crystal	symmetry	method	electron density of states mass [m_e]
Be6Al9Fe2B3H20	P21/c	ML-r²SCAN+rVV10	3